Crystal & Space group & Case & Theory & Remark & Donor level (+/0) above Ev [eV] \\
\hline
PdTh2Se4 & Fdd2, #43 & Nd_Th & ML-HSE06 & further charges may be stable; 4f levels left out & 0.1 \\
RbSmSe4 & P4/nbm, #125 & As_Se & ML-DD-RSH-CAM & further charges may be stable; 4f levels left out & 0.2 \\
Ca4SnTe5 & P4/nmm, #129 & Te_Sn & ML-DD-RSH-CAM & further charges may be stable & 0.0 \\
Cu3Al7O12 & P-31m, #162 & O_i & ML-r²SCAN with HSE06 band edges & further charges may be stable & 0.9 \\
kesterite Ag2ZnSiSe4 & - & I_Se & ML-HSE06 & further charges may be stable & 1.9 \\
RbKMnS3 & P-1, #2 & S_K & ML-HSE06 & further charges may be stable & 0.6 \\
Ga7AlP8 & F-43m & interstitial Ga & ML-HSE06 & further charges may be stable & 2.2 \\
CuVO3 & R-3, #148 & H_i & ML-HSE06 & further charges may be stable & 0.7 \\
ordered MgTe0.5Se0.5 & I-42d, #122 & F_Se & ML-r²SCAN+rVV10 with HSE06 band edges & further charges may be stable & 2.4 \\
indium monophosphide & P6_3mc, #186 & Fe_In & ML-r²SCAN+rVV10 with HSE06 band edges & further charges may be stable & 0.0 \\
Ti2ON2 & Cmc2_1, #36 & Cl_O & ML-r²SCAN with HSE06 band edges & further charges may be stable & 2.6 \\
BaSi4O9 & P-6c2 & Ir on Si's site & ML-HSE06 & further charges may be stable & 1.7 \\